Estimates, from a fitted model

For each compound: ML-estimated mean atomic volume [Å³]; ML-estimated bulk modulus [GPa]; ML-estimated hardness [gigapascals]; ML-estimated coefficient of thermal expansion [10⁻⁶/K]
Pbcm BAuS3 | 20.0 22.5 2.18 18
Pnma NdSO4 | 12.89 90 3.68 14
Fe0.5Ni0.5O | 9.97 162 5.1 10
KFeH4C2S6Cl | 18.19 16.8 1.40 22
Ag3.95Rb0.05Sn3F10 | 16.31 26.8 1.28 25
Pr0.9Rh4Sb3.6Bi8.4 | 25.4 82 3.19 13
CaNaP3H3Cl3O6 | 16.39 22.2 2.02 25
Li2ZrMo3O12 | 12.34 86 4.76 12
YbRhP | 16.63 143 6.5 11
Ce1.8La0.2W3O12 | 14.71 71 5.8 8.0
BaLi2MnV2Se8 | 24.2 29.3 1.89 17
La2TiCr2As2O3 | 15.96 95 5.8 13
Tl2Pt3S2 | 19.88 81 2.07 14
RbBaLiP2O7 | 14.95 41.9 3.18 21
NaH6C2VO3Se | 11.33 22.5 1.97 21
C2/m Sc5PCl8 | 22.3 38.8 2.97 22